Approximate values from a learned model for materials that may not exist (not first-principles results).

## Fm-3m KH(100) on F-43m SiC(110)
ML-r²SCAN+rVV10 with HSE06 band edges results
barrier height for holes going from KH to SiC: -0.73 eV